Estimates, from a fitted model

Columns: ML-estimated band gap [eV]; ML-estimated shear modulus [GPa]
Ag2.62Cu0.38PS4 2.33, 15
Al4Sb4SeZn [R3m, No. 160] 1.65, 30
ZnO0.06S0.94 3.35, 33
BaGeS3 3.06, 16
LiRb3Sn3Te8 0.95, 7.7
Lu0.28Ho0.72VS4 1.48, 23
Cu0.34Pd0.66I 1.21, 12
CuAlS0.35Te1.65 [I-42d, No. 122] 2.24, 26